Machine-learned estimates follow: all values approximate what the named method would give, and none is a calculation or measurement. Some random noise has been added.

ML-predicted r²SCAN | the WSi2/SiGe(110) interface with substitutional Be on the Si site (remark: an idealized interface) | interfacial segregation energy (energy at the preferred interface site, taking the semiconductor interior as zero) | -1.1 eV
For substitutional Bi on the Ge site at the interface between ZrSi and Ge(001) (remark: an idealized interface), the segregation energy (negative when the best interface site is more stable than a site inside the semiconductor) expected from ML-predicted r²SCAN is -1.3 eV.
The ML-predicted r²SCAN value of the minimum segregation energy (interface minus semiconductor interior, at the most favourable site) for Sb occupying one Si site at the buried interface of PtSn4-covered SiGe(110) (remark: an idealized interface) is about -1.9 eV.
Next is an interface between Sc5Si3 and Ge(001) containing the Na_i defect (remark: an idealized interface), where ML-predicted r²SCAN puts the dopant segregation energy at -1.55 eV.
In the ML-predicted r²SCAN description of a single Ru interstitial placed at the Pt3Sn-on-Si(001) interface (remark: an idealized interface), the interface segregation energy (lowest-energy interface site minus semiconductor bulk site) is -1.7 eV.
With exchange and correlation described by ML-predicted r²SCAN, the interface segregation energy for substitutional N on the Si site where amorphous TaYO4 meets Si(001) (remark: an idealized interface; a learned potential made the glass) is -1.0 eV.
As for an interstitial Ti atom in the interfacial region of amorphous ScTaO4/SiGe(001) (remark: an idealized interface; a learned potential made the glass), the segregation energy (dopant energy at the best interface site minus that inside the semiconductor) with ML-predicted r²SCAN comes out at -3.66 eV.
For an interface between Pt and SiGe(110) containing Sb substituting for Si (remark: an idealized interface), ML-predicted r²SCAN gives the dopant segregation energy (positive if the dopant prefers the semiconductor interior to every interface site) as -1.4 eV.
Evaluating the interfacial segregation energy (energy at the preferred interface site, taking the semiconductor interior as zero) for interstitial F at the interface of amorphous Ta0.9Nb0.1O2.5 on Si(001) (remark: an idealized interface; a learned potential made the glass) with ML-predicted r²SCAN gives -1.96 eV.
System: the Cr3Ga/Si(111) interface with a single F interstitial (remark: an idealized interface); functional: ML-predicted r²SCAN; dopant segregation energy (best interface site relative to the semiconductor interior, negative if the interface is preferred): -0.27 eV.
Going by ML-predicted r²SCAN, the segregation energy (energy change on moving the dopant from inside the semiconductor to its most stable interface site) for one Ni atom in an interstitial position at the SiGe(001) face beneath a layer of C49-TiSi2 (C49) (remark: an idealized interface) should be -1.8 eV.
In ML-predicted r²SCAN, the bulk-to-interface segregation energy associated with interstitial Hf sitting between the amorphous Sc0.9Al0.1O1.5 film and the Si(001) surface (remark: an idealized interface; a learned potential made the glass) is -4.46 eV.
Question: For Ge at a site normally held by Si where Ag meets Si(110) (remark: an idealized interface), what is the interface segregation energy (lowest-energy interface site minus semiconductor bulk site) in ML-predicted r²SCAN? Answer: about 0.1 eV.
Here the interfacial segregation energy for Sn substituting for Si placed at the amorphous Zr0.9Al0.1O1.95-on-Si(001) interface (remark: an idealized interface; a learned potential made the glass) is given by ML-predicted r²SCAN as about -0.39 eV.
